Learned estimates of DFT results for possibly hypothetical materials.

Zr0.7Sc0.3O1.85/GaN insulator-semiconductor interface by ML-r²SCAN with hybrid band edges (remark: a learned potential made the glass; this method failed a lab check) -> electron barrier height 1.43 eV
ErGaO3/GaN insulator-semiconductor interface by ML-r²SCAN with hybrid band edges (remark: a learned potential made the glass; this method failed a lab check; 4f levels left out) -> electron barrier height 0.95 eV
Hf0.9Ta0.1O1.49N0.37/ML MoSe2 insulator-semiconductor interface by ML-r²SCAN with hybrid band edges (remark: a learned potential made the glass; this method failed a lab check) -> electron barrier height 1.52 eV
Lu0.6Ga0.4O1.5/GaN insulator-semiconductor interface by ML-r²SCAN with hybrid band edges (remark: a learned potential made the glass; this method failed a lab check) -> electron barrier height 1.01 eV
Sc0.7Si0.3O1.65/SiGe3 insulator-semiconductor interface by ML-r²SCAN with hybrid band edges (remark: a learned potential made the glass; this method failed a lab check) -> electron barrier height 2.80 eV
TaO2.14P0.24/4H-SiC insulator-semiconductor interface by ML-r²SCAN with hybrid band edges (remark: a learned potential made the glass; this method failed a lab check) -> electron barrier height 0.45 eV
Fe0.9In0.1O1.5/GaN insulator-semiconductor interface by ML-r²SCAN with hybrid band edges (remark: a learned potential made the glass; this method failed a lab check) -> electron barrier height 0.60 eV
amorphous Tb0.8Sc0.2O1.29N0.14 on GaN by ML-r²SCAN with hybrid band edges (remark: a learned potential made the glass; this method failed a lab check; 4f levels left out) -> electron barrier height 1.32 eV
Al2Ti2O7/Si insulator-semiconductor interface by ML-r²SCAN with hybrid band edges (remark: a learned potential made the glass; this method failed a lab check) -> electron barrier height 0.43 eV
amorphous B0.7Al0.3O1.09N0.27 on GaN by ML-r²SCAN with hybrid band edges (remark: a learned potential made the glass; this method failed a lab check) -> electron barrier height 3.92 eV
Al0.7Ca0.3O1.35/Si insulator-semiconductor interface by ML-r²SCAN with hybrid band edges (remark: a learned potential made the glass; this method failed a lab check) -> electron barrier height 1.68 eV
amorphous Ti0.6Zr0.4O2 on InP by ML-r²SCAN with hybrid band edges (remark: a learned potential made the glass; this method failed a lab check) -> electron barrier height 1.43 eV